Machine-learning estimates, not calculations

Q: What does ML-estimated r2SCAN give for diffusing B interstitials carrying total charge +1 in wurtzite AlN?
A: The migration enthalpy is 1.24 eV.

Task: estimate the ML-r2SCAN result for interstitial H diffusion in TiO2 in P42/mnm (rutile, charge -1).
Answer: migration barrier 0.85 eV

Q: What does estimated r2SCAN give for mobile interstitial Ru carrying total charge +3 in bulk 2H-MoS2?
A: The long-range migration barrier is 1.35 eV.

Task: estimate the ML-predicted r2SCAN result for migration of interstitial N in SiC in F-43m (3C, charge +3).
Answer: migration energy 2.51 eV

Q: What does surrogate r2SCAN give for interstitial Br [+3] in ZrSiO4 (zircon-type)?
A: The migration barrier is 0.83 eV.

Q: What does ML-r2SCAN give for the -3 state of Cd-site Cu with an adjacent Cd vacancy in CdTe (zinc-blende)?
A: The migration barrier is 1.27 eV.

Task: estimate the estimated r2SCAN result for Zr in interstitial configuration, q = +4 in ZnS (zinc-blende).
Answer: hopping barrier for long-range diffusion 1.75 eV

Task: estimate the surrogate DFT-HSE06 result for migration of the vanadium interstitial in β-Ga2O3 (q=+4).
Answer: migration barrier 0.99 eV